Formula; Method; Remark; ρ [g/cm³]
melt-quenched amorphous 72.4SiO2-7.5La2O3-7.5B2O3-12.6GeO2 (mol%); ML-r²SCAN+rVV10; a learned potential made the glass; 3.0
melt-quenched amorphous 75.4Ta2O5-15.8HfO2-8.8TiO2 (mol%); ML-r²SCAN+rVV10; a learned potential made the glass; 7.5
amorphous Sr44Hf28Zr28 oxide; ML-r²SCAN+rVV10; a learned potential made the glass; 6.0
amorphous Si39B37K24 oxide; ML-r²SCAN+rVV10; a learned potential made the glass; 2.1